Estimates for ideal, clean interfaces

1. PtSn (101̄0) deposited on WS₂ (0001): ML-predicted r²SCAN+rVV10 (remark: this method failed a lab check: work of separation) work of separation (WoS) 0.4 J m⁻²
2. P4/nmm PrOI(001) on Pbam PbZrO3(001): ML-predicted r²SCAN+rVV10 work of separation (WoS) 0.4 J m⁻²
3. Ir (110) deposited on Ir₃Ge₇ (100): ML-predicted r²SCAN+rVV10 work of separation (WoS) 3.9 J m⁻²
4. GaAs (110) deposited on VFeSb (100): ML-predicted r²SCAN+rVV10 work of separation (WoS) 1.6 J m⁻²
5. Pmc21 AlInN2(010) [wurtzite (10-10)] on Pnma Sr2Si(001): ML-predicted r²SCAN+rVV10 work of separation (WoS) 1.6 J m⁻²
6. Ti₄O₅ (100) deposited on ScVO₄ (100): ML-predicted r²SCAN+rVV10 (remark: this method failed a lab check: work of separation) work of separation (WoS) 2.1 J m⁻²
7. Mg₄Ta₂O₉ (0001) deposited on c-BN (111)A: ML-predicted r²SCAN+rVV10 work of separation (WoS) 2.6 J m⁻²
8. Al (110) deposited on Ni₃C (101̄4): ML-predicted r²SCAN+rVV10 work of separation (WoS) 4.6 J m⁻²
9. C49-structured TiSi₂ (010) covered by La (111): ML-predicted r²SCAN+rVV10 (remark: this method has passed no lab check, and failed one on pairs that react) interfacial cleavage energy 2.7 J m⁻²
10. TaSi₂ (101̄1) deposited on TiAl₃ (101): ML-predicted r²SCAN+rVV10 work of separation (WoS) 3.3 J m⁻²
11. Zr₂InN (0001) deposited on LaRh₂ (100): ML-predicted r²SCAN+rVV10 work of separation (WoS) 3.8 J m⁻²
12. P63/mcm Y5Si3(0001) on Fddd RuGa2(001): ML-predicted r²SCAN+rVV10 (remark: this method failed a lab check: work of separation) work of separation (WoS) 2.6 J m⁻²